Estimates for ideal, clean interfaces

estimated r2SCAN+rVV10 predicts that cubic zirconium carbide (100) on trigonal lanthanum oxide (0001) (remark: this method failed a lab check: work of separation) has a work of separation W_sep of 1.38 J m-2.